crystal	functional	d_min (film–substrate) [angstrom]
YIr2(110) (Fd-3m)/GeSe(100) (Pnma) interface	ML-r2SCAN+rVV10	2.37
YNi2(100) (Fd-3m)/BaZrO3(100) (Pm-3m) interface	ML-r2SCAN+rVV10	2.13
Zn3Mo2O9(101) (P21/m)/GdSb(100) (Fm-3m) interface	ML-r2SCAN+rVV10	2.24
I4/mmm TiAl3(112) on R-3c Al2O3(01-12)	ML-r2SCAN+rVV10	1.93